{"formula": "Ga4O7Sr", "sg": "Pmn2_1", "xc": "ML-r2SCAN", "highest zone-centre LO frequency [cm⁻¹]": 814}
{"formula": "ordered BaTe0.25Se0.75", "sg": "P2/c", "xc": "ML-r2SCAN+rVV10", "highest zone-centre LO frequency [cm⁻¹]": 165}
{"formula": "AcLaO2Te", "sg": "Pmmn", "xc": "ML-r2SCAN+U", "highest zone-centre LO frequency [cm⁻¹]": 515}
{"formula": "Ba2IInO3", "sg": "P4/nmm", "xc": "ML-r2SCAN", "highest zone-centre LO frequency [cm⁻¹]": 596}
{"formula": "TiOF", "sg": "Pmmn", "xc": "ML-r2SCAN+U+rVV10", "highest zone-centre LO frequency [cm⁻¹]": 756}
{"formula": "Hf3P2S3", "sg": "Cmcm", "xc": "ML-r2SCAN", "highest zone-centre LO frequency [cm⁻¹]": 410}
{"formula": "Hg2K3Sb3SnSr3", "sg": "F-43m", "xc": "ML-r2SCAN+rVV10", "highest zone-centre LO frequency [cm⁻¹]": 150}
{"formula": "LaO6S3Sn2", "sg": "P2_1", "xc": "ML-r2SCAN+U", "highest zone-centre LO frequency [cm⁻¹]": 897}
{"formula": "CO3Rb2", "sg": "P2_1/c", "xc": "ML-r2SCAN", "highest zone-centre LO frequency [cm⁻¹]": 1524}
{"formula": "Bi2Se2Te", "sg": "R3m", "xc": "ML-r2SCAN+rVV10", "highest zone-centre LO frequency [cm⁻¹]": 172}
{"formula": "Ni2CdCl6", "sg": "P-31m", "xc": "ML-r2SCAN+rVV10", "highest zone-centre LO frequency [cm⁻¹]": 291}
{"formula": "GeSiAsS", "sg": "P-1", "xc": "ML-r2SCAN+rVV10", "highest zone-centre LO frequency [cm⁻¹]": 507}
{"formula": "InBr2Cl2", "sg": "C2/m", "xc": "ML-r2SCAN+rVV10", "highest zone-centre LO frequency [cm⁻¹]": 319}
{"formula": "SnS", "sg": "P3m1", "xc": "ML-r2SCAN+rVV10", "highest zone-centre LO frequency [cm⁻¹]": 303}
{"formula": "S3Y2", "sg": "P2_1/m", "xc": "ML-r2SCAN", "highest zone-centre LO frequency [cm⁻¹]": 364}
{"formula": "La2O4Pt", "sg": "I-42d", "xc": "ML-r2SCAN", "highest zone-centre LO frequency [cm⁻¹]": 612}